Task: estimate the ML-r²SCAN with HSE06 band edges result for a Mg3La/InGaAs2(001) Schottky contact (remark: this method failed a lab check).
Answer: electron barrier height -0.38 eV

Q: What does ML-r²SCAN with HSE06 band edges give for MoNi3 on O-terminated diamond(110) (remark: this method failed a lab check)?
A: The electron barrier height is 3.60 eV.

Task: estimate the ML-r²SCAN with HSE06 band edges result for a Ti2AlC/cadmium telluride (001) Schottky contact (remark: this method failed a lab check).
Answer: electron barrier height 0.32 eV

Task: estimate the ML-r²SCAN with HSE06 band edges result for Pt7Cu on AlGaN2(10-10) (remark: this method failed a lab check).
Answer: electron barrier height 2.29 eV

Q: What does ML-r²SCAN with HSE06 band edges give for a tantalum hemicarbide/cadmium selenide (0001) Schottky contact (remark: this method failed a lab check)?
A: The electron barrier height is -0.56 eV.

Q: What does ML-r²SCAN with HSE06 band edges give for a ScPd/InGaAs2(001) Schottky contact (remark: this method failed a lab check)?
A: The electron barrier height is -0.29 eV.

Q: What does ML-r²SCAN with HSE06 band edges give for a ScGa/F-terminated diamond(110) Schottky contact (remark: this method failed a lab check)?
A: The electron barrier height is 0.77 eV.

Task: estimate the ML-r²SCAN with HSE06 band edges result for Rh3Se8 on Si(001) (remark: this method failed a lab check).
Answer: electron barrier height 0.33 eV

Task: estimate the ML-r²SCAN with HSE06 band edges result for a Mo3Os/gallium antimonide (110) Schottky contact (remark: this method failed a lab check).
Answer: electron barrier height 0.30 eV

Q: What does ML-r²SCAN with HSE06 band edges give for an iron tetraboride/Ga2AsP(001) Schottky contact (remark: this method failed a lab check)?
A: The electron barrier height is 1.03 eV.

Q: What does ML-r²SCAN with HSE06 band edges give for a Hf3Ge2/c-BN(001) Schottky contact (remark: this method failed a lab check)?
A: The electron barrier height is 3.07 eV.

Task: estimate the ML-r²SCAN with HSE06 band edges result for PtPb4 on c-BN(110) (remark: this method failed a lab check).
Answer: electron barrier height 2.06 eV

Q: What does ML-r²SCAN with HSE06 band edges give for ScAs on AlGaN2(0001) (remark: this method failed a lab check)?
A: The electron barrier height is 1.78 eV.

Task: estimate the ML-r²SCAN with HSE06 band edges result for a Rh2Sn/zinc oxide (0001) Schottky contact (remark: this method failed a lab check).
Answer: electron barrier height -0.04 eV

Task: estimate the ML-r²SCAN with HSE06 band edges result for a VNi2Ga/gallium phosphide (110) Schottky contact (remark: this method failed a lab check).
Answer: electron barrier height 1.16 eV

Task: estimate the ML-r²SCAN with HSE06 band edges result for an YNi/Ga2AsP(001) Schottky contact (remark: this method failed a lab check).
Answer: electron barrier height 0.77 eV

Q: What does ML-r²SCAN with HSE06 band edges give for PdGa on 4H-SiC(0001) (remark: this method failed a lab check)?
A: The electron barrier height is 1.60 eV.

Task: estimate the ML-r²SCAN with HSE06 band edges result for Hf2Ni on CdS(000-1) (remark: this method failed a lab check).
Answer: electron barrier height 0.26 eV

Task: estimate the ML-r²SCAN with HSE06 band edges result for a VPd2/silicon(001) Schottky contact (remark: this method failed a lab check).
Answer: electron barrier height 0.61 eV

Task: estimate the ML-r²SCAN with HSE06 band edges result for a BeCu/silicon(111) Schottky contact (remark: this method failed a lab check).
Answer: electron barrier height 0.58 eV

Task: estimate the ML-r²SCAN with HSE06 band edges result for a lutetium monosilicide/zinc oxide (0001) Schottky contact (remark: this method failed a lab check).
Answer: electron barrier height -0.53 eV

Q: What does ML-r²SCAN with HSE06 band edges give for a TiCu2Al/aluminum nitride (000-1) Schottky contact (remark: this method failed a lab check)?
A: The electron barrier height is 2.32 eV.

Task: estimate the ML-r²SCAN with HSE06 band edges result for a MoNi3/AlGaN2(000-1) Schottky contact (remark: this method failed a lab check).
Answer: electron barrier height 2.37 eV

Task: estimate the ML-r²SCAN with HSE06 band edges result for LaGa2 on AlSb(001) (remark: this method failed a lab check).
Answer: electron barrier height 0.65 eV

Task: estimate the ML-r²SCAN with HSE06 band edges result for an Y2In/germanium(111) Schottky contact (remark: this method failed a lab check).
Answer: electron barrier height 0.40 eV

Task: estimate the ML-r²SCAN with HSE06 band edges result for a TiPt8/gallium arsenide (110) Schottky contact (remark: this method failed a lab check).
Answer: electron barrier height 0.61 eV

Task: estimate the ML-r²SCAN with HSE06 band edges result for a VPd3/boron arsenide (110) Schottky contact (remark: this method failed a lab check).
Answer: electron barrier height 1.48 eV

Task: estimate the ML-r²SCAN with HSE06 band edges result for a TiRh3/zinc sulfide (110) Schottky contact (remark: this method failed a lab check).
Answer: electron barrier height 1.27 eV

Q: What does ML-r²SCAN with HSE06 band edges give for ScIr2 on Ge(110) (remark: this method failed a lab check)?
A: The electron barrier height is 0.48 eV.

Task: estimate the ML-r²SCAN with HSE06 band edges result for a Lu5Si3/6H-SiC(0001) Schottky contact (remark: this method failed a lab check).
Answer: electron barrier height 0.94 eV

Task: estimate the ML-r²SCAN with HSE06 band edges result for a tantalum ditelluride/AlGaN2(10-10) Schottky contact (remark: this method failed a lab check).
Answer: electron barrier height 1.88 eV

Task: estimate the ML-r²SCAN with HSE06 band edges result for a titanium monotelluride/SiGe(110) Schottky contact (remark: this method failed a lab check).
Answer: electron barrier height 0.61 eV